Rough figures, taken from calculations and perturbed at random

When silicon replacing a zirconium atom paired with substitutional silicon on the zirconium sublattice in m-ZrO2 is calculated with approximate HSE06, the ε(+1/0) referenced to the valence band edge is 0.87 eV. We ran approximate HSE06 on the F_i defect and Mg on the Zn sublattice side by side in InGaZnO4 in P2/m (an ordered alloy) (remark: Mg_Zn–F_i can rearrange into a lower defect) and found that its 0/-1 level relative to the VBM is 1.12 eV. We ran approximate HSE06 on the first-neighbour pair formed by Cl occupying one O site and Be occupying one Ga site in β-Ga2O3 and found that its +1/0 thermodynamic level (from VBM) is 0.66 eV. When a nearest-neighbor pair of an O_N substitution and Ge substituting for Ga in wurtzite GaN is calculated with approximate HSE06, the +2/0 level relative to the VBM is 2.49 eV. When the F_C-F_i complex in 4H-SiC is calculated with approximate HSE06, the transition level above valence band (+1/0) is 2.75 eV. We ran approximate HSE06 on a nearest-neighbor pair of S in place of one O atom and In in place of one Hf atom in baddeleyite-type HfO2 (remark: In_Hf–S_O(+5) can rearrange into a lower defect; In_Hf–S_O(+5) may not be converged; a level of In_Hf–S_O may be missing) and found that its +5/+3 ionization level above the VBM is 1.45 eV.